Values estimated by a neural network (not first-principles results)

* CsAgSe2 (P-3m1), vacant silver site (Va_Ag): ML-HSE (remark: further charges may be stable) (0/1-) charge transition level below the CBM 1.0 eV